Machine-learning estimates for known or invented materials (not simulated directly).

When In2AlF5 [C2/c] is calculated with ML-r2SCAN+rVV10, the hole density-of-states effective mass is 2.88 m_0.
When BrF28K3O9U7 [I4/m] is calculated with ML-r2SCAN+rVV10, the hole density-of-states effective mass is 17.3 m_0.
When MnO3Zr [P21/c] is calculated with ML-r2SCAN+rVV10, the hole density-of-states effective mass is 10.3 m_0.
We ran ML-r2SCAN+rVV10 on C9H14O4S [P-1] and found that its hole density-of-states effective mass is 9.6 m_0.
We ran ML-r2SCAN+U on AgF6HgNi [C2/c] and found that its hole density-of-states effective mass is 4.5 m_0.
We ran ML-r²SCAN on Ga12Ge4Hg2S15 [C2/m] and found that its hole density-of-states effective mass is 2.12 m_0.
When WTi8O16 [P-1] is calculated with ML-r2SCAN+U, the hole density-of-states effective mass is 8.0 m_0.
We ran ML-r²SCAN on LaO6Pd2V [Pnma] and found that its hole density-of-states effective mass is 4.0 m_0.
We ran ML-r²SCAN on MnO5Y2 [C2/m] and found that its hole density-of-states effective mass is 5.6 m_0.
When AsF4NbO3 [I4/m] is calculated with ML-r²SCAN, the hole density-of-states effective mass is 14.7 m_0.
We ran ML-r²SCAN on Ag4Bi2O5 [Pnna] and found that its hole density-of-states effective mass is 5.1 m_0.
When CdI8Mn3 [R-3m] is calculated with ML-r2SCAN+rVV10, the hole density-of-states effective mass is 3.08 m_0.